Machine-learning estimates for real and hypothetical materials (not simulated directly).

Q: What does ML-LDA give for Pt4Ge (space group Cmmm)?
A: The heat of formation is -0.22 eV/atom.

Q: What does ML-r2SCAN+D4 give for a CuS(0001) slab (space group R-3m)?
A: The workfunction is 5.48 eV.

Task: estimate the ML-r2SCAN result for Y4HfAl2O11 (space group P4mm) (temperature: 300).
Answer: isotropic average of the lattice thermal conductivity tensor at room temperature without isotopic disorder (phonon Boltzmann equation, r2SCAN meta-GGA) 4.1 W m-1 K-1

Task: estimate the ML-r2SCAN with HSE06 band edges result for V_S in KPt2S3 (space group R-3m) (remark: further charges may be stable).
Answer: trap level E_t − E_v (+/0) 0.40 eV

Task: estimate the ML-r2SCAN result for the (Fe_Tc + Tc_Fe) defect complex in TcFe3 (space group Fm-3m) (charge: 0).
Answer: E_f (close antisite pair) -0.20 eV

Task: estimate the ML-r2SCAN result for YSc4N5 (space group P4/nmm).
Answer: heat of formation -2.10 eV/atom

Task: estimate the ML-HSE06 with spin–orbit coupling result for the Si0.0625Ge0.9375/Al0.5625Ga0.4375As0.3125P0.6875 heterojunction, coherently strained to (001)-oriented Si0.5Ge0.5 (remark: this method failed a lab check).
Answer: CBO (Al0.5625Ga0.4375As0.3125P0.6875 − Si0.0625Ge0.9375) -0.18 eV

Q: What does ML-r2SCAN give for TiNiPtAu (space group Pmmm)?
A: The ω_p is 3.93 eV.